# Properties predicted by machine learning for real and hypothetical materials

ML-DFT-r2SCAN predicts that La4Hf2Mn4Ga2C5 [P4/mmm] has an interband ε_2 at 1.5 eV of 22.3.
ML-r²SCAN+U+rVV10 gives MoP5O15 [Pc] an average volume per atom of 13.2 Å³/atom.